ML estimates (not simulated directly).

We ran ML-hybrid DFT (HSE06) on Mn4B6O12Np [I-43m, #217] and found that its estimated bandgap energy is 3.74 eV. We ran ML-hybrid DFT (HSE06) on glassy Si0.74La0.26O0.97N0.6 (remark: a learned potential made the glass) and found that its estimated Eg (with band tails) is 4.35 eV. We ran ML-r2SCAN+rVV10 with HSE06 band edges on the Cr3C (001)/Cu2HgGeS4 (001) contact (remark: this method failed a lab check) and found that its ΦBn is 0.50 eV. When the (151) face of Pd2Al2O7 [C2/m, #12] (from the bulk band edges) is calculated with ML-hybrid DFT (HSE06), the ionisation energy is 8.39 eV. When the (100) face of ordered Mg0.25Zn0.75S [P-43m, #215] is calculated with ML-r2SCAN+rVV10, the γ_surf is 0.87 J m-2. We ran ML-HSE06 + spin-orbit coupling on the junction between SiGe (84.375% Ge) and SiGe (31.25% Ge), strained to Si (001) (remark: this method failed a lab check) and found that its Ec(Si0.6875Ge0.3125) - Ec(Si0.15625Ge0.84375) is -0.22 eV. We ran ML-DFT (r2SCAN) on C12H13NO5 [P-1, #2] and found that its clamped-ion permittivity ε∞ computed with the r2SCAN functional is 2.89. When Fe3BO6 [P1, #1] is calculated with ML-DFT (r2SCAN), the static εr is 16.8. When CsRbTi2Se2O3 [P-3m1, #164] is calculated with ML-DFT (r2SCAN), the estimated bandgap energy is 1.54 eV. When Ca and Zr on each other's sites in CaZr4(SbO4)6 [R-3] (charge: 0) is calculated with ML-DFT (r2SCAN), the energy required to interchange two atoms on nearby lattice sites is 2.31 eV. We ran ML-r2SCAN+D4 on ZrS5 [Cmcm, #63] and found that its estimated bandgap energy is 0.00 eV. When CuBSe2 (110) on a hexagonal MoS2 (0001) substrate is calculated with ML-r2SCAN+rVV10 with HSE06 band edges, the Ev(CuBSe2) - Ev(MoS2) is 0.10 eV. When a Ni (001) coating on ScPO4 (100) is calculated with ML-r2SCAN+rVV10 with HSE06 band edges, the ΦBn is 2.20 eV. When CaSi2S5 [C2/m, #12] is calculated with ML-DFT (r2SCAN), the clamped-ion permittivity ε∞ computed with the r2SCAN functional is 4.34. When LaMg [Cmcm, #63] is calculated with ML-PBEsol + spin-orbit coupling, the room-temperature resistivity is 85 μΩ cm. When an isolated Ga impurity in Ag [Fm-3m, #225] is calculated with ML-DFT (r2SCAN), the solution energy relative to the elemental solute is -0.03 eV.